At the ML-r2SCAN with HSE06 band edges level, interstitial Rb in RbBePO4 (Pna21) (in the growth that favours it most) (remark: further charges may be stable) shows a formation energy (E$_F$ = E$_g$/2) of 1.7 eV.
According to ML-r2SCAN with HSE06 band edges, the O vacancy in SrIn$_2$O(BO$_3$)$_2$ (R$\bar{3}$c, no. 167) (at the defect's most favorable μ limit) (remark: further charges may be stable) has a formation energy (E$_F$ = E$_g$/2) of 0.9 eV.